crystal & symmetry & method & C$_{13}$ [GPa] \\
\hline
ScGa$_4$Zn$_3$ & #139 & ML-r2SCAN meta-GGA & 59 \\